Task: estimate the ML-r2SCAN meta-GGA result for Er5Si3 on Si(001), with segregated Te.
Answer: interfacial energy σ 0.34 J m⁻²

Task: estimate the ML-r2SCAN+U result for the (010) face of Mo7 O32 V1 Zn16 (C2).
Answer: surface energy 0.64 J m⁻²

Q: What does ML-r2SCAN+rVV10 give for the Au (111)/monolayer GeSe contact?
A: The work of separation without relaxation is 0.89 J m⁻².

Q: What does ML-r2SCAN meta-GGA give for Cr1 F2 Sc6 (P-62m)?
A: The modulus of rigidity is 34.6 GPa.

Task: estimate the ML-r2SCAN with hybrid band edges, after melting in r2SCAN result for an a-BaZnO2 gate dielectric on Ge (remark: this method failed a lab check).
Answer: band offset CBM(BaZnO2) − CBM(Ge) 1.49 eV

Q: What does ML-r2SCAN+rVV10 give for amorphous boron lanthanum silicon magnesium oxide (B0.53La0.19Si0.16Mg0.12O1.52) (remark: a learned potential made the glass)?
A: The Young's modulus (Y) is 64 GPa.

Task: estimate the ML-HSE06 hybrid DFT result for As4 Li2 Na3 S16 Y5 (R3m).
Answer: estimated band gap 2.50 eV

Task: estimate the ML-r2SCAN+rVV10 result for an isolated Mo solute atom in carbon (P63/mmc).
Answer: solution energy referenced to the solute's elemental chemical potential 4.74 eV

Q: What does ML-HSE06 hybrid DFT give for the V_{O} defect in Ag2 Ga2 O1 Se3 (C2) (remark: further charges may be stable)?
A: The charge-state transition level (0/-1) referenced to the VBM is 1.30 eV.

Q: What does ML-r2SCAN meta-GGA give for the Li_Si–Si_Li double antisite in Co4 Li1 Si8 (Pm-3m) (charge: 0)?
A: The formation energy of a close antisite pair is 1.11 eV.

Q: What does ML-r2SCAN meta-GGA give for Ba2 Hf1 N4 Sn1 (P2/m)?
A: The static dielectric constant is 71.

Task: estimate the ML-RPBE result for the (10-11) face of Cu17 Pd3 S9 (P-3).
Answer: surface energy 0.24 J m⁻²